Estimates from a network trained on simulations for materials that may not exist:

Crystal; Symmetry; Theory; Remark; Result
SiO2/HfO2 (amorphous, oxide dipole layer with Zr/Sn = 75/25); -; ML-r2SCAN; "a learned potential made the glass; this method failed a lab check; the HfO2 is largely crystalline"; threshold voltage shift ΔVth -0.14 V
Ba2La10Ga15Pd3Pt20; Pm; ML-r2SCAN; -; ΔEf -1.1 eV/atom